Estimated by a model fitted to DFT

| formula | theory | remark | work of separation [J/m²] |
|---|---|---|---|
| V-ended vanadium aluminum carbide (0001) (211 MAX structure)/tantalum (110) interface | surrogate r2SCAN+rVV10 | this method has passed no lab check, and failed one on pairs that react | 5.21 |
| ytterbium (111) grown on silicon (100) | surrogate r2SCAN+rVV10 | this method failed a lab check: work of separation | 2.95 |